ML estimates for possibly hypothetical materials (not simulated directly)

When Ba/Ga site exchange in Ba6Ga5N [R-3c, rhombohedral] (charge: 0) is calculated with ML-r2SCAN, the energy to exchange two nearby atoms is 2.46 eV.
When Cd/Zn site exchange in ordered Cd0.75Zn0.25S [P-43m, cubic] (charge: 0) is calculated with ML-r2SCAN, the energy to exchange two nearby atoms is -0.08 eV.
When H/C site exchange in C22H26N4O4 [R3m, rhombohedral] (charge: 0) is calculated with ML-r2SCAN, the energy to exchange two nearby atoms is 0.48 eV.
We ran ML-r2SCAN on Mo/Nb site exchange in TiNb2MoN5 [Cm, monoclinic] (charge: 0) and found that its energy to exchange two nearby atoms is -0.49 eV.
When Al and Na on each other's sites in NaZnAlS3 [Cc] (charge: 0) is calculated with ML-r2SCAN, the energy to exchange two nearby atoms is 2.18 eV.
We ran ML-r2SCAN+U on B and Ti on each other's sites in BTiTe3 [Pnma] (charge: 0) and found that its energy to exchange two nearby atoms is 2.94 eV.
When Bi/La site exchange in La2BiO2 [Cmme, orthorhombic] (charge: 0) is calculated with ML-r2SCAN, the energy to exchange two nearby atoms is 7.18 eV.
When Te/W site exchange in K2W3Se9(TeSe3) [P31c, trigonal] (charge: 0) is calculated with ML-r2SCAN, the energy to exchange two nearby atoms is 3.10 eV.
When Nb/Te site exchange in Nb2Te3 [P21/m, monoclinic] (charge: 0) is calculated with ML-r2SCAN, the energy to exchange two nearby atoms is 4.92 eV.
When Be/Al site exchange in Be3AlN3 [R-3, rhombohedral] (charge: 0) is calculated with ML-r2SCAN, the energy to exchange two nearby atoms is 1.83 eV.
When Au/Cs site exchange in Cs3AuGe4 [Pmmn, orthorhombic] (charge: 0) is calculated with ML-r2SCAN, the energy to exchange two nearby atoms is 2.35 eV.
When Pt/Pd site exchange in PtPd [R-3m, rhombohedral] (charge: 0) is calculated with ML-r2SCAN+rVV10, the energy to exchange two nearby atoms is 0.14 eV.